Machine-learning estimates, not calculations

InGaZnO4 (P2/m), aluminum in place of one gallium atom paired with hafnium at an indium site, an ordered alloy
functional: ML-predicted HSE06
binding energy for E_F pinned at the conduction band's bottom: 0.06 eV

rutile GeO2, complex of C substituting for O and substitutional Si on the Ge sublattice
functional: ML-estimated HSE06
charge-conserving binding energy for C_O(+6) + Si_Ge(0) → C_O–Si_Ge(+6): 0.42 eV

β-Ga2O3, As on Ga's site next to interstitial F
functional: ML-HSE06
fixed-charge binding energy (q = +1): 0.98 eV

sapphire (Al2O3), F on O's site next to Li on Al's site
functional: ML-HSE06
stabilization energy of the pair in F_O(+1) + Li_Al(-2) → F_O–Li_Al(-1): 1.51 eV

fluorite CeO2, 1NN complex of one C atom in an interstitial position with the In_Ce substitutional defect
functional: ML-estimated HSE06
binding energy (positive if they attract) (In_Ce(-1) + C_i(+2) → In_Ce–C_i(+1)): 1.42 eV

wurtzite AlN (P63mc), substitutional P on the Al sublattice beside Mg substituting for Al
functional: ML-estimated HSE06
pair binding energy at total charge -3: -0.63 eV

zinc-blende InP (F-43m), one Sr atom in place of a host In atom immediately neighbouring Se at a site normally held by P
functional: ML-predicted HSE06
binding energy of the neutral pair: 1.89 eV

monoclinic ZrO2 (P21/c), Be_Zr-S_O complex
functional: estimated HSE06
complex binding energy, Be_Zr(0) + S_O(+2) → Be_Zr–S_O(+2): 4.75 eV

4H-SiC (P63mc), defect pair of a Re dopant on a C site and a vanadium dopant on a Si site
functional: ML-predicted HSE
complex binding energy (Re_C^{×} + vanadium_Si′ -> (Re_C–vanadium_Si)′, energy released on pairing): 1.35 eV

In0.5Ga0.5As, with In and Ga in alternate (001) planes (the real alloy is mostly random), Al on Ga's site next to Al on Ga's site
functional: estimated HSE06
binding energy (positive if they attract) (Al_Ga(0) + Al_Ga(0) → Al_Ga–Al_Ga(0)): -0.06 eV

MgO (Fm-3m), Be_Mg-F_O pair
functional: ML-estimated HSE06
fixed-charge binding energy for Be_Mg(0) + F_O(+1) → Be_Mg–F_O(+1): 0.49 eV

molybdenite (MoS2) (P63/mmc), interstitial Cr adjacent to one Cl atom in an interstitial position
functional: ML-HSE06
binding energy for E_F pinned at the conduction band's bottom: 0.89 eV